Output of a DFT surrogate for real and hypothetical materials.

crystal & symmetry & system & method & remark & result \\
\hline
body-centered cubic V & - & dilute S dopant & ML-r2SCAN & - & E$_{sol}$ relative to the pure solute element -1.46 eV \\
SiC (110) [F-43m]/KBr (100) & - & - & ML-r²SCAN+rVV10 & this method failed a lab check & ideal work of separation 0.40 J m-2 \\
ML WSi$_{2}$N$_{4}$/TaSe$_{2}$ & - & - & ML-r²SCAN+rVV10 & - & energy per unit area to separate the interface into unrelaxed slabs 0.31 J m-2 \\
SSeW(21-30) & P6$_{3}$mc & from the bulk band edges & ML-r2SCAN & - & E$_{vac}$ − E$_{VBM}$ 5.08 eV \\
Os$_{3}$ReV$_{12}$ & P2/m & - & ML-r²SCAN, from the Fermi surface & - & directionally averaged Drude plasma energy 4.87 eV \\
SZr$_{2}$(111) & P4/nmm & - & ML-PBEsol & - & surface energy per unit area 1.43 J m-2 \\
Fe$_{4}$GaInMnTe$_{6}$ & P-1 & - & ML-DD-r²SCANH with spin-orbit coupling & - & predicted bandgap 0.92 eV \\
Mn$_{9}$SeW$_{4}$ & P6$_{3}$/mmc & Se vacancy (Vac$_{Se}$) diffusion, path: the easiest & ML-r²SCAN on a learned potential's paths & - & activation energy for migration 2.56 eV \\
KLaSrTe$_{3}$ & Cmcm & - & ML-HSE06 & - & predicted bandgap 2.20 eV \\
As$_{18}$Cl$_{9}$Cu$_{6}$Dy$_{2}$Ni$_{8}$ & Amm2 & - & ML-r2SCAN & 4f levels left out & predicted bandgap 0.00 eV \\
CsPbYCl6 & P312 & - & ML-r²SCAN+rVV10 & - & bulk modulus B 15.6 GPa \\
cubic pyrochlore Ca$_{2}$Nb$_{2}$O$_{7}$ & - & Ca–Nb exchange defect, charge: 0 & ML-r2SCAN & - & swap energy ΔE$_{swap}$ for two nearby atoms 0.82 eV \\
K$_{2}$LaP$_{2}$S$_{7}$ & R3m & Zr$_{La}$ defect & ML-r²SCAN+rVV10 with HSE06 band edges & further charges may be stable & E(1+/0) - E$_{VBM}$ 2.01 eV \\
CNTa$_{4}$(11-20) & P-3m1 & - & ML-r2SCAN & - & workfunction 3.99 eV \\
CaHgS4Zn2 & I-42m & - & ML-r²SCAN+rVV10 & - & κ$_{L}$ (avg., isotopically pure, 300 K, r2SCAN-BTE) 1.64 W m⁻¹ K⁻¹ \\
B$_{3}$HoO$_{6}$ & R-3 & F$_{O}$ defect & ML-HSE06 & further charges may be stable; 4f levels left out & E(1+/0) - E$_{VBM}$ 5.11 eV \\
CuInO$_{8}$W$_{2}$ & C2/c & - & ML-DD-RSH-CAM & - & predicted bandgap 2.21 eV \\
Ag$_{8}$Pt$_{4}$Y & I4/mmm & - & ML-r2SCAN & - & enthalpy of formation -0.23 eV per atom \\
AgZnGaTe3 & Cm & (010) surface & an ML model of the study of adsorption in HSE06 (starting from r²SCAN+rVV10's structures) & - & ΔE$_{ads}$(CO) at the HSE06 level -0.26 eV \\
Cd$_{3}$SSe$_{2}$ & Cc & Se$_{i}$ defect & ML-HSE06 & further charges may be stable & E(1+/0) - E$_{VBM}$ 0.45 eV \\
Fe$_{3}$O$_{5}$Sr(001) & Cmcm & from the bulk band edges & ML-r²SCAN+U & - & E$_{vac}$ − E$_{VBM}$ 4.16 eV \\
GaAs/InAsP (93.75% P) heterojunction grown on GaAs(110) & - & - & ML-HSE06 + SOC & this method failed a lab check & conduction band offset (InAs$_{0.0625}$P$_{0.9375}$ relative to GaAs) -0.12 eV \\
amorphous Hf$_{0.84}$Ti$_{0.1}$La$_{0.06}$O$_{1.97}$ & - & - & ML-r²SCAN+rVV10 & a learned potential made the glass & mass density (ρ) 8.79 g/cc \\
Ag$_{4}$Au$_{3}$Ba$_{2}$Ni$_{6}$ & R-3m & - & ML-r2SCAN & - & elastic shear modulus 32.3 GPa \\